Formula; Method; Remark; Hole Schottky barrier [eV]
GaN(10-10)/Rh2Si interface; ML-r2SCAN with HSE06 band edges; this method failed a lab check; 2.08